According to ML-DFT (r2SCAN), glassy Mn-Si-P (14 at.% Si and 11 at.% P, balance Mn) (remark: a learned potential made the glass; the modulus is about 15% above a fully relaxed glass's) has an elastic modulus of 120 GPa.
At the ML-r2SCAN+rVV10 level, Se-Te-P glass (17 at.% Te and 11 at.% P, balance Se) (remark: a learned potential made the glass) shows an elastic modulus of 14 GPa.
According to ML-r2SCAN+rVV10, amorphous Zr44Hf32Al24 oxide (remark: a learned potential made the glass) has an elastic modulus of 145 GPa.
According to ML-r2SCAN+rVV10, Se-Sb-As-P glass (13 at.% Sb, 10 at.% As and 5 at.% P, balance Se) (remark: a learned potential made the glass) has an elastic modulus of 16 GPa.
At the ML-r2SCAN+rVV10 level, amorphous In72C16Mg12 oxide (remark: a learned potential made the glass) shows an elastic modulus of 102 GPa.
According to ML-r2SCAN+rVV10, Se-Te-Ge-P glass (25 at.% Te, 17 at.% Ge and 16 at.% P, balance Se) (remark: a learned potential made the glass) has an elastic modulus of 17 GPa.
At the ML-r2SCAN+rVV10 level, lanthanum niobium titanium oxide glass (La0.63Nb0.3Ti0.07O1.835) (remark: a learned potential made the glass) shows an elastic modulus of 81 GPa.
At the ML-r2SCAN+rVV10 level, lanthanum hafnium bismuth oxide glass (La0.41Hf0.31Bi0.28O1.655) (remark: a learned potential made the glass) shows an elastic modulus of 77 GPa.
At the ML-r2SCAN+rVV10 level, ZrAlON glass (23.8 at.% Zr, 17.3 at.% Al, 29.4 at.% O and 29.4 at.% N) (remark: a learned potential made the glass) shows an elastic modulus of 157 GPa.
At the ML-r2SCAN+rVV10 level, Hf-C glass (43 at.% C, balance Hf, 2.407 g/cc) (remark: a learned potential made the glass) shows an elastic modulus of 193 GPa.
At the ML-r2SCAN+rVV10 level, (SnO2)0.795(Al2O3)0.102(Ga2O3)0.102 glass (remark: a learned potential made the glass) shows an elastic modulus of 137 GPa.
According to ML-r2SCAN+rVV10, amorphous Si9S56Te35 (remark: a learned potential made the glass) has an elastic modulus of 15 GPa.